At the ML-r2SCAN meta-GGA level, Au10Pt9In6Zr3 (I4/mmm, #139) shows a mean linear CTE at 300 K of 12.3 ppm/°C.

According to ML-r²SCAN, quasi-harmonic to first order, U2Fe3Ge (P63/mmc) has a r²SCAN orientation-averaged coefficient of linear thermal expansion at 300 K of 12.8 ppm/°C.